Q: What does ML-r²SCAN give for Mg2ZnSn [Fm-3m, cubic]?
A: The interband ε2 (0.5 eV) is 74.

Q: What does ML-r²SCAN give for Y3Zn2Al3 [Cmcm]?
A: The interband ε2 (0.5 eV) is 57.

Task: estimate the ML-r²SCAN result for Al3V20Cu3B6 [Pmm2].
Answer: interband ε2 (0.5 eV) 87

Q: What does ML-r²SCAN give for Ca4Ir3SbO12 [Im-3m]?
A: The interband ε2 (0.5 eV) is 18.

Task: estimate the ML-r²SCAN result for Sc5Au4Sn [P4/mmm, tetragonal].
Answer: interband ε2 (0.5 eV) 70

Q: What does ML-r²SCAN give for Ta4ZrC4 [I4/m]?
A: The interband ε2 (0.5 eV) is 47.

Task: estimate the ML-r²SCAN result for Y6AlGaFe6Co [P4/mmm, tetragonal].
Answer: interband ε2 (0.5 eV) 54

Task: estimate the ML-r²SCAN result for Hf5TiC6 [P-3m1].
Answer: interband ε2 (0.5 eV) 35

Task: estimate the ML-r²SCAN result for TiMo3C4 [P-3m1, trigonal].
Answer: interband ε2 (0.5 eV) 53

Task: estimate the ML-r²SCAN result for Sr2Pt6AlAs [R-3m, rhombohedral].
Answer: interband ε2 (0.5 eV) 51

Q: What does ML-r²SCAN give for YTa2Mg2 [I4/mmm, tetragonal]?
A: The interband ε2 (0.5 eV) is 52.

Q: What does ML-r²SCAN give for CaSrFe10 [Pmmm, orthorhombic]?
A: The interband ε2 (0.5 eV) is 55.